Compound & Symmetry & Case & Functional & Remark & Result \\
\hline
NiP on diamond(111) & - & - & ML-r²SCAN with HSE06 band edges & this method failed a lab check & n-type Schottky barrier height 4.3 eV \\
Ba$_{4}$Si$_{3}$Zn(001) surface & Pmm2 & - & ML-r2SCAN & - & WF 1.8 eV \\
Al$_{3}$CaLaMgTe$_{8}$(010) surface & Pmc2$_{1}$ & - & ML-r²SCAN+rVV10 & - & surface energy 0.4 J m⁻² \\
indium borate & R$\bar{3}$c & $\mathrm{Ge_{B}}$ & ML-HSE06 & further charges may be stable & E(+/0) - E$_{VBM}$ 4.1 eV \\